Predictions of a model fitted to DFT for materials that may not exist (not first-principles results)

- a-B$_{0.41}$Al$_{0.39}$Hf$_{0.16}$Zr$_{0.04}$O$_{0.48}$N$_{0.75}$: ML-r2SCAN with HSE06's shift (remark: a learned potential made the glass; this method failed a lab check) predicted Tauc bandgap E$_g$ 3.87 eV
- cubic YNiSb(110)/tetragonal SrAu$_2$O$_4$(112) interface: ML-r2SCAN+rVV10 with HSE06 band edges valence band offset E$_v$(YNiSb) − E$_v$(SrAu$_2$O$_4$) 1.96 eV
- a-ZrO$_2$–SiO$_2$ (65 mol% ZrO$_2$, 35 mol% SiO$_2$): ML-r2SCAN with HSE06's shift (remark: a learned potential made the glass; this method failed a lab check) predicted Tauc bandgap E$_g$ 5.37 eV
- SrBaF$_4$ (space group P3m1), at 300 K: ML-r²SCAN isotopically pure κ$_{ph}$ 2.77 W/(m·K)
- Al$_2$I$_3$Cl$_3$ (space group R$\bar{3}$): ML-r2SCAN and r2SCAN+rVV10 static relative permittivity 4.50
- CsTl2TaO4 (space group Imm2): ML-r²SCAN hole effective mass 1.71 m0
- a-TiO$_2$–MgO–La$_2$O$_3$–SiO$_2$ (44.2 mol% TiO$_2$, 38.7 mol% MgO, 10.5 mol% La$_2$O$_3$, 6.6 mol% SiO$_2$): an ML model of a learned potential dens. 4.42 g/cm3
- PaCa$_2$Cs$_3$O$_6$ (space group C2/m): ML-r²SCAN enthalpy of formation -2.79 eV/atom
- cubic Al(110)/orthorhombic Rb$_2$PtS$_2$(011) interface: ML-r2SCAN+rVV10 with HSE06 band edges (remark: this method failed a lab check) n-SBH 0.76 eV
- MnTl$_2$S$_2$ (space group Ibam): ML-HSE optical permittivity ε$_{opt}$ 7.78
- ErGa$_2$ contact on c-BN(001): ML-r²SCAN γ$_{int}$ 3.41 J/m^2
- amorphous Si20Se54Te26: ML-r²SCAN (remark: a learned potential made the glass) static relative permittivity ε$_r$ 10.2
- Ba2Au3Sn (space group Pmm2), (112) surface: ML-r²SCAN surface energy σ 0.56 J/m^2
- a-SiO$_2$–MgO–Al$_2$O$_3$ (77.7 mol% SiO$_2$, 18.7 mol% MgO, 3.6 mol% Al$_2$O$_3$): ML-r2SCAN+rVV10 (remark: a learned potential made the glass) formation energy E$_f$ -2.98 eV/atom
- Mn$_2$Pb$_7$Si$_6$O$_{21}$ (space group R$\bar{3}$): ML-r2SCAN+U and HSE06 static relative permittivity 17.4
- cubic TlCl(100)/tetragonal Ba$_2$PbO$_4$(110) junction, lattice match 2: ML-r2SCAN+rVV10 (remark: this method failed a lab check) ideal work of separation 0.42 J/m^2
- SbBaMn$_2$O$_6$ (space group R3m): ML-HSE predicted band gap 1.04 eV
- amorphous S8Ge14Se39Te39: ML-r2SCAN+rVV10 (remark: a learned potential made the glass) formation energy E$_f$ -0.02 eV/atom
- a-Pb$_{40}$Sr$_{33}$Se$_{27}$ (at.%): ML-r2SCAN+rVV10 (remark: a learned potential made the glass) dens. 6.47 g/cm3
- C$_{21}$H$_{30}$AuF$_6$Sb (space group R3): ML-r2SCAN+rVV10 elastic shear modulus 4.22 GPa
- cubic LaB$_6$(111)/rhombohedral Sr$_2$NI(11$\bar{2}$0) junction: ML-r2SCAN+rVV10 (remark: this method failed a lab check) ideal work of separation 0.84 J/m^2
- Sc6MnAs2 (space group P-62m): ML-GGA-PBEsol intrinsic resistivity at 300 K 118 micro-ohm cm
- cubic Cu(100)/tetragonal CdSnP$_2$(100) interface: ML-r2SCAN+rVV10 with HSE06 band edges (remark: this method failed a lab check) n-SBH 0.50 eV
- Hf(0001) in contact with AlF$_3$(10$\bar{1}$0): ML-r2SCAN+rVV10 (remark: this method failed a lab check) ideal work of separation 1.24 J/m^2